A fitted model's guesses for real and hypothetical materials:

| formula | space group | system | functional | result |
|---|---|---|---|---|
| Sr₄(GeO₃)₂(O₂) | P1̄, no. 2 | - | ML-r2SCAN + spin-orbit coupling | r²SCAN bandgap including SOC 4.3 eV |
| Sc₂Ni₃Zn₂ | R3̄m, no. 166 | - | ML-r2SCAN | ε″ (interband, 5 eV) 7.8 |
| SrMnS₂ | P2₁/c, no. 14 | - | ML-r2SCAN shifted to the HSE06 gap | birefringence Δn at long wavelengths 0.05 |
| CdHgTeS | Cmme, no. 67 | absolute temperature 300 K | ML-r2SCAN+rVV10 | lattice thermal conductivity of a polycrystal with 100 nm grains 0.5 W/mK |